Predictions of a model fitted to DFT (not first-principles results)

With ML-r2SCAN meta-GGA, we obtain for Al3Bi2IrNi4Ta (space group No. 6) an unscreened intraband plasma energy of 3.24 eV. Calculations on lanthanum sulfide (La3S2) (space group No. 62) with ML-r2SCAN meta-GGA yield a DOS(EF) of 0.65 per eV per atom.